Surrogate-model predictions

Crystal, Symmetry, Case, Functional, Result
wurtzite GaN, P63mc, interstitial Ga next to interstitial N, estimated HSE06, pair binding energy for Fermi level in the middle of the gap (positive means attraction) 1.92 eV
theta-aluminium oxide, -, Hf_Al-Zr_Al complex, ML-estimated HSE06, pair binding energy for Fermi level in the middle of the gap (positive means attraction) -0.43 eV
monoclinic HfZrO4 (hafnium zirconate), Pc, "Al_Hf-V_O complex, an ordered alloy", ML-HSE06, pair binding energy for Al_Hf[−1] + V_O[0] -> (Al_Hf–V_O)[−1] (positive means attraction) 0.21 eV
monoclinic hafnium dioxide, P21/c, Fe_Hf-H_i complex, ML-estimated HSE06, pair binding energy for Fe_Hf[−2] + H_i[+1] -> (Fe_Hf–H_i)[−1] (positive means attraction) 1.14 eV
3C-SiC, F-43m, Be on Si's site next to O on C's site, ML-estimated HSE06, pair binding energy for Fermi level in the middle of the gap (positive means attraction) 3.35 eV
wurtzite aluminium nitride, P63mc, Ag_Al-Si_N complex, ML-estimated HSE06, pair binding energy for Ag_Al[−1] + Si_N[+1] -> (Ag_Al–Si_N)[0] (positive means attraction) 2.56 eV
alpha-quartz SiO2, P3221, I on O's site next to interstitial K, ML-estimated HSE06, pair binding energy for Fermi level at the valence band maximum (positive means attraction) -1.12 eV
β-gallia, -, Hf_Ga-Ta_Ga complex, ML-HSE06, pair binding energy for Fermi level at the host's own trapped hole's level (positive means attraction) -0.62 eV
m-zirconium oxide, -, Ba_Zr-Ca_Zr complex, ML-predicted HSE06, pair binding energy for Ba_Zr[0] + Ca_Zr[0] -> (Ba_Zr–Ca_Zr)[0] (positive means attraction) 1.46 eV